Rough figures, taken from calculations and perturbed at random.

What does approximate r²SCAN give for the interfacial segregation energy (Si bulk reference) of substitutional Tl on Ge or Si sites at the Ge/Si(001) interface (0.84×10¹⁴/cm²)? -0.3 eV.
As for cadmium incorporated on aluminum, gallium or indium sites at the interface between In0.5Al0.5P and the In0.5Ga0.5P(001) substrate (1.55×10¹⁴/cm²), the ΔE_seg (In0.5Al0.5P bulk → interface) with approximate HSE comes out at -0.14 eV.
Turning to In in place of Ge or Si at the interface of Si on Si0.75Ge0.25(001) (1.66×10¹⁴ per cm²) (remark: the alloy is an ordered stand-in), the approximate HSE ΔE_seg (Si0.75Ge0.25 bulk → interface) amounts to about 0.0 eV.
Entry for Sb in place of As or P at the interface of In0.5Ga0.5As on InP(001) (1.43×10¹⁴ per cm²): approximate HSE ΔE_seg (InP bulk → interface) = -0.01 eV.
Density functional theory with approximate HSE puts the ΔE_seg (Si0.5Ge0.5 bulk → interface) for Sn in place of Ge or Si at the interface of Si0.5Ge0.5 on Si(110) (1.19×10¹⁴ per cm²) (remark: the alloy is an ordered stand-in) at 0.0 eV.
If approximate HSE is used for substitutional O on the As or P site at the In0.5Ga0.5P/GaAs(001) heterointerface (1.56×10¹⁴/cm²), the resulting ΔE_seg (GaAs bulk → interface) is about -0.56 eV.
System: substitutional In on the Al or Ga site at the AlN/GaN(0001) heterointerface (2.85×10¹⁴/cm²); functional: approximate HSE; ΔE_seg (AlN bulk → interface): about 0.0 eV.
Entry for Sn in place of Al or In at the interface of In0.5Al0.5As on InP(001) (1.43×10¹⁴ per cm²): approximate r²SCAN ΔE_seg (In0.5Al0.5As bulk → interface) = 0.02 eV.
The predicted ΔE_seg (GaAs bulk → interface) for Sb in place of As at the interface of Al0.5Ga0.5As on GaAs(001) (1.56×10¹⁴ per cm²), using approximate r²SCAN, is 0.05 eV.
Approximate r²SCAN | substitutional B on Ge or Si sites at the Ge/Si(001) interface (1.69×10¹⁴/cm²) | interfacial segregation energy (Si bulk reference) | -0.43 eV
The approximate HSE number for the interfacial segregation energy (Si bulk reference) of interstitial Cl at the Ge/Si(111) interface (1.95×10¹⁴/cm²) (remark: another sort of site lies lower) is -0.24 eV.
Q: What is the approximate r²SCAN ΔE_seg (In0.5Al0.5As bulk → interface) for substitutional Ge on the Al or In site at the In0.5Al0.5As/InP(001) heterointerface (0.72×10¹⁴/cm²)? A: about 0.00 eV.
